Rough figures, taken from calculations and perturbed at random

HfO2 in Pca21, vacancy of Hf next to interstitial H | approximate HSE06 (remark: v_Hf–H_i(-5) may not be converged; v_Hf(-4) may not be converged; v_Hf can rearrange into a lower defect) | binding energy (positive if they attract) (Fermi level at the conduction band's bottom) -0.08 eV